Predictions of a model fitted to DFT for possibly hypothetical materials:

ML-r²SCAN run on Ag₂CdGeS₄ (space group #31) finished: average energy of the polar longitudinal-optic modes = 29.8 meV